Machine-learning estimates, not calculations

SiC, Nb on the Si site paired with a Si vacancy [+2], 4H by ML-r2SCAN -> migration energy 4.84 eV
monoclinic HfO2, complex of a phosphorus atom occupying a hafnium site and a vacant hafnium site by ML-estimated HSE06 -> binding energy, neutral complex from neutral partners 3.45 eV
corundum (Al2O3), complex of N at a site normally held by O and the Fe_Al substitutional defect at nearest-neighbour separation by estimated HSE06 -> neutral complex dissociation energy 0.58 eV